These calculated values have been blurred a little, so none is exact.

For reference, the approximate DFT (r2SCAN) Q (diffusion) for V_Mo-mediated In_Mo diffusion in bcc molybdenum is 4.5 eV.
The approximate hybrid DFT (HSE06) result for the impurity energy in bulk Si₀.₅Ge₀.₅ relative to bulk silicon of substitutional S on Ge or Si sites at the Si₀.₅Ge₀.₅/Si(111) interface (impurity sheet density 1.95×10¹⁴ cm⁻²) (remark: the alloy is an ordered stand-in) is 0.07 eV.
When boron interstitial migration in diamond-cubic carbon (+1 charge state) is treated with approximate DFT (r2SCAN), the barrier to long-range migration in three dimensions is 0.66 eV.
For reference, the approximate hybrid DFT (HSE06) E(solute at interface) − E(solute in bulk GaAs) for oxygen sitting on arsenic or phosphorus sites where the In₀.₅Ga₀.₅P layer meets the underlying GaAs(001) (impurity sheet density 1.56×10¹⁴ cm⁻²) is -0.47 eV.
When Cu as an interstitial at the interface of In0.5Al0.5As on In0.5Ga0.5As(001) (1.44×10¹⁴ per cm²) is treated with approximate hybrid DFT (HSE06), the E(solute at interface) − E(solute in bulk In₀.₅Al₀.₅As) is -0.05 eV.
The approximate hybrid DFT (HSE06) binding energy of the complex for neutral pair from neutral constituents (energy cost of separating the pair) for F on O's site next to a vacancy of Zn in wurtzite ZnO (P63mc) is about 3.8 eV.
Next is IrGa on H-terminated diamond(110) (remark: this method failed its lab check), where approximate r2SCAN with HSE06 band edges puts the n-type Schottky barrier height at about 4.7 eV.
The short answer is that the approximate r2SCAN with HSE06 band edges n-type Schottky barrier height for AlN(0001̄) with a RuSb overlayer (remark: this method failed its lab check) is about 3.6 eV.
Our approximate hybrid DFT (HSE06) estimate of the barrier to long-range migration in three dimensions for Zn migration by the interstitial mechanism in Cu2O (Pn-3m, cuprite, charge 0) is about 0.36 eV.
In the case of Ir in Ag at 550 K, the strongest segregation energy from approximate DFT (r2SCAN) is 0.0 eV.
